Estimated by a model fitted to DFT

surrogate r²SCAN+rVV10 gives Pmn21 WTe2(001) on R-3m RbLuSe2(0001) (remark: this method failed a lab check: work of separation) a work per unit area to separate the interface into two free surfaces of 0.31 J m⁻².